Rough figures, taken from calculations and perturbed at random

α-aluminium oxide (space group R3̄c, no. 167), germanium-magnesium pair (Ge_Al–Mg_Al) / approximate HSE06 hybrid DFT (remark: some electrons of Ge_Al–Mg_Al(-3) may be the host's own) / (3-/2-) CTL above the VBM: 8.13 eV